Within ML-r²SCAN, orthorhombic Y5AsP4 (space group Immm) is found to have an ωp,max of 1.70 eV.